Estimates, from a fitted model

Columns: ML-estimated band gap [eV]; ML-estimated highest zone-center phonon frequency [cm-1]; ML-estimated characteristic Debye temperature [K]; ML-estimated average volume per atom [Å³]
Sr4SnSb2O11: 4.22 789 445 13.4
NaBr0.96Cl0.04: 6.95 150 221 27
CsGa(GeS3)2: 3.26 465 230 26
Ca2CdSO6: 5.01 1087 401 13.1
AlSb0.9As0.1: 1.61 347 302 28
Se3Pb: 0.91 256 153 27
Mo0.92Sn0.08Se2: 1.40 355 247 20
Sr2.6La0.4Sn0.77Sc2.23Se8 (Pnma, orthorhombic): 1.52 284 238 26
TlGa0.15In2.85S5: 2.18 356 204 24
Cu3TaSe2S2: 2.50 389 243 21
In0.2Ga0.93As0.07P0.8: 1.85 384 366 21
Ba3Ho2(AsS4)4: 2.48 454 228 25
Ca3Zn2(ClO2)2: 4.24 622 389 15.0
KHf2F7: 4.24 529 284 14.5
MgNb0.6Ta1.4O6: 4.03 908 499 11.3
Pr4Se2.6Si0.4O4: 2.63 623 301 19.6
Cs2Mg3Zn3SnF18: 7.51 626 348 14.1
Si3BClO7: 7.71 1408 506 13.9
TbGaCr2O9: 2.17 968 367 14.0
EuHfCuSn3Se10: 0.92 259 188 26
NaZnPS4 (I-4): 3.42 552 255 23
TbAgS2: 2.24 290 235 22
GaAs0.92P0.08 (F-43m, cubic): 1.49 335 349 22
Ca0.92Sr0.08WO4: 4.80 911 333 13.1
Cu2MoO4 (Fd-3m): 2.38 867 273 12.7
Zn0.4Cu0.6Br: 3.39 203 171 24
Tl2PdS2 (Cmc21): 0.83 340 142 23
P0.8Nb1.2Zn3O8: 3.91 1071 416 12.1
In8Co3Ag2S16: 1.44 357 248 21
YCu3O3: 2.30 633 317 12.9
Rb2LiNbSe4: 2.40 403 146 32
Cu2ZnSnS0.42Se3.58: 1.06 302 253 23